Neural-network predictions.

ML-HSE06 gives a-Te0.57As0.29Sb0.14 (remark: a learned potential made the glass) an estimated band gap (tail states excluded) of 1.27 eV.
ML-r2SCAN+rVV10 with HSE06 band edges gives Ta3AlC2(0001) on a Sb2Te3(0001) substrate (remark: this method failed a lab check) an n-type Schottky barrier of -0.30 eV.
ML-r²SCAN predicts that the Ba impurity in Rh at T = 400 K has a GB segregation free energy of -2.18 eV.
ML-r2SCAN+rVV10 with HSE06 band edges predicts that Co2FeAl(100) on a BP(110) substrate, coincidence cell 2 (remark: this method failed a lab check) has an n-type Schottky barrier of 1.30 eV.
ML-r2SCAN+rVV10 predicts that the (110) surface of Ag4I3Br (I-42m) has a γ_surf of 0.20 J/m^2.
ML-r2SCAN with HSE06 band edges predicts that ZnS(110) contacted by Ti3Cu4 (remark: this method failed a lab check) has an n-type Schottky barrier of 1.07 eV.
ML-HSE06 predicts that Sr10(O2)(PO4)6 (P-3) has an estimated bandgap of 4.67 eV.
ML-r²SCAN predicts that tetragonal Na2CuH4 (sodium copper hydride) (I4/mmm, #139) has a formation enthalpy of -0.14 eV atom⁻¹.
ML-r2SCAN+rVV10 gives a-Zr0.55Bi0.35Hf0.1O1.82 (remark: a learned potential made the glass) a mass per unit volume of 7.05 g cm⁻³.
ML-HSE06 predicts that NaBaP3O9 (P212121) has an estimated bandgap of 7.42 eV.
ML-HSE06 + spin-orbit coupling predicts that the interface of GaAsSb (62.5% Sb) with CdSSe (93.75% Se), (001) orientation, at the in-plane lattice constant of InP (remark: this method failed a lab check) has a conduction-band offset (CdS0.0625Se0.9375 minus GaAs0.375Sb0.625) of -0.58 eV.
ML-r²SCAN predicts that monoclinic K3Bi2TlS6 (potassium bismuth thallium sulfide) (C2/m, #12) has a valence-band hole effective mass of 1.47 m_e.
ML-r²SCAN predicts that the dilute limit of Sn doping in fcc copper has a solution energy relative to the elemental solute of 0.53 eV.
ML-RPBE predicts that the (312) surface of tetragonal WNi2Rh intermetallic (I-4m2, #119) has a RPBE-calculated oxygen adsorption energy ΔE_O* of -0.85 eV.
ML-r²SCAN predicts that triclinic Ni5Al6O14 (nickel aluminum oxide) (P-1, #2) has an estimated bandgap of 2.31 eV.
ML-r²SCAN predicts that orthorhombic As1 B1 Ca2 P1 (Cccm, #66) has a plasma frequency of 2.85 eV.